crystal; symmetry; case; theory; remark; result
NbCu₂Mn₃; P4/mmm; -; ML-r2SCAN; -; estimated energy gap 0.00 eV
Ho₃ScO₆; R3̄; point defect Scᵢ; ML-r²SCAN with HSE06 band edges; "further charges may be stable; 4f levels left out"; ε(0/+) − E_v 5.39 eV